Surrogate-model predictions

When P replacing Hf adjacent to F replacing O in ferroelectric orthorhombic hafnium oxide is calculated with ML-HSE06, the pair binding energy (energy cost of separating the pair) for F_O⁺ + P_Hf³⁻ → (F_O–P_Hf)²⁻ is 1.1 eV.
We ran estimated HSE06 on H at an interstitial site adjacent to Y replacing Al in α-alumina (R-3c, No. 167) and found that its pair binding energy (energy cost of separating the pair) for Fermi energy at mid-gap is 0.31 eV.
When Ge replacing Si adjacent to Co replacing C in 4H-silicon carbide is calculated with ML-predicted HSE06, the pair binding energy (energy cost of separating the pair) for Co_C²⁺ + Ge_Si⁰ → (Co_C–Ge_Si)²⁺ is 0.26 eV.
When Ta replacing Ga adjacent to Mo replacing Ga in monoclinic gallium oxide is calculated with ML-HSE06, the pair binding energy (energy cost of separating the pair) for neutral defects is 0.21 eV.